## antimony thiophosphate (I4_1/acd)
ML-r²SCAN results
electron effective mass: 1.08 mₑ

## glassy Ta2O5-Al2O3-Y2O3-TiO2 (28.4 mol% Al2O3, 22.9 mol% Y2O3 and 16.5 mol% TiO2, balance Ta2O5)
ML-r²SCAN results
remark: a learned potential made the glass
form. energy: -3.21 eV/atom

## Ni5Mo3Pt3Au5 (P2/m)
ML-r²SCAN results
predicted Eg: 0.00 eV

## Y2Pt4CoSi3(001) slab (P-4m2)
an ML model of the study of adsorption in HSE06+D4 (starting from r²SCAN's structures) results
OH adsorption energy (HSE06+D4): -1.78 eV

## Ni3B (011) [Pnma] on a MgSiAs2 (101) [I-42d] substrate
ML-r²SCAN+rVV10 with HSE06 band edges results
remark: this method failed a lab check
n-type Schottky barrier: 0.96 eV

## Li3InO3 (R-3), interstitial hydrogen atom (H_i)
an ML model of the study of a defect (r²SCAN+rVV10, against HSE06's band edges) results
remark: further charges may be stable
formation energy of the defect with the Fermi level at mid-gap, under growth conditions that favour it: 0.74 eV

## LaPt5 deposited on AlGaAs2 (001)
ML-r²SCAN with HSE06 band edges results
remark: this method failed a lab check
n-type Schottky barrier: 0.97 eV

## In0.75Ga0.25P/In0.125Ga0.875As on InP(110)
ML-HSE06+SOC results
remark: this method failed a lab check
conduction-band offset (second layer minus the first layer): -0.29 eV